Crystal  Space group  Case  Method  Remark  Result
Ba2PdGa7  #35  -  ML-r²SCAN  -  formation energy -0.52 eV/atom
interface of KNbO3 with LaAl0.5Ga0.5O3 on a (001) KTaO3 substrate  -  -  an ML model of a dielectric-dependent hybrid + spin-orbit coupling  this method failed a lab check  hole barrier from the first layer into the second 0.01 eV
K2CuTaS4  #70  -  ML-r²SCAN+rVV10  -  hole mass 2.43 m_e
LiNaMo3O10  #2  (01-1) facet, from the bulk band edges  ML-HSE06  -  ionization potential 8.85 eV
1L-MoS2 on a Cu(100) electrode  -  -  ML-r²SCAN+rVV10  -  unrelaxed work of separation 1.12 J/m²
Tb5SnTe5  C2/m  (20-3) surface  ML-BEEF-vdW, on RPBE's structures  -  adsorption energy of N by BEEF-vdW -0.08 eV
NbAl6Zn4FeRu  #216  -  ML-r²SCAN  -  plasma frequency 2.40 eV
SnC4N2H4Cl2  #12  C-site vacancy (VC)  ML-DD-RSH-CAM  further charges may be stable  transition level above valence band (+1/0) 1.53 eV
Fm-3m Au(111) on Pna21 CdCl2(010)  -  -  ML-r²SCAN+rVV10  this method failed a lab check  work of separation 0.60 J/m²
Sr7GeN6  #60  La on the Sr site (LaSr)  ML-HSE06  further charges may be stable  transition level above valence band (+1/0) 2.19 eV
HfMoF8  #221  -  ML-r²SCAN  -  formation energy -3.37 eV/atom
Ni2AgBi  #225  -  ML-r²SCAN  -  bulk modulus 126 GPa
amorphous Ge-Al-O-N (cation ratio Ge:Al = 73:27, N/(N+O) = 0.14)  -  -  ML-r²SCAN+rVV10  a learned potential made the glass  formation energy -1.85 eV/atom
amorphous SiO2/HfO2 with an oxide layer of 75% V and 25% Ba  -  -  ML-r²SCAN  a learned potential made the glass; this method failed a lab check; the HfO2 is largely crystalline  threshold shift -0.594 V
PtF4(100) with a Si(110) overlayer, coincidence cell 3  -  -  ML-r²SCAN+rVV10  this method failed a lab check  work of separation 4.41 J/m²
double perovskite LiPr2RuO6  -  (10-2) facet  ML-r²SCAN  -  surface energy 1.16 J/m2